Machine-learning estimates, not calculations

crystal	functional	remark	work of separation [J/m²]
P63/mmc Zr(10-10) on Fm-3m Pt(100)	ML-estimated r²SCAN+rVV10	-	6.3
Fm-3m Co2MnSi(211) on Pm-3m PbTiO3(100)	ML-estimated r²SCAN+rVV10	this method failed a lab check: work of separation	1.7
film of TaSb2(20-1) (C2/m) on Al4CO4(010) (Cmc21)	ML-estimated r²SCAN+rVV10	this method failed a lab check: work of separation	0.7
film of LaPb3(100) (Pm-3m) on ZnGeP2(100) (I-42d)	ML-estimated r²SCAN+rVV10	this method failed a lab check: work of separation	1.3
CoAl(110)–N-terminated tungsten carbide-structured TaN(0001) interface	ML-estimated r²SCAN+rVV10	this method has passed no lab check, and failed one on pairs that react	4.1
P63/mmc La(0001) on Fddd Sc2S3(001)	ML-estimated r²SCAN+rVV10	this method failed a lab check: work of separation	1.9
Bi(0001)–baddeleyite-structured HfO2(−111) interface	ML-estimated r²SCAN+rVV10	this method failed a lab check: a work of adhesion's change between two substrates	0.4
film of Nb3Sn(110) (Pm-3n) on ScNbO4(010) (P2/c)	ML-estimated r²SCAN+rVV10	this method failed a lab check: work of separation	1.8
film of TmMg(100) (Pm-3m) on MoS2(0001) (R3m)	ML-estimated r²SCAN+rVV10	this method failed a lab check: work of separation	1.9
film of CsAuCl3(112) (I4/mmm) on AlSb(110) (F-43m)	ML-estimated r²SCAN+rVV10	-	1.1
CuAu(101)–TiAl-terminated Ti3AlN(001) interface	ML-estimated r²SCAN+rVV10	this method has passed no lab check, and failed one on pairs that react	3
film of Ge2ON2(110) (Cmc21) on InN(10-10) (P63mc)	ML-estimated r²SCAN+rVV10	-	2